Output of a DFT surrogate for real and hypothetical materials (not simulated directly).

At the ML-HSE level, BeSO4·H2O [P-1] shows an electronic permittivity of 2.32.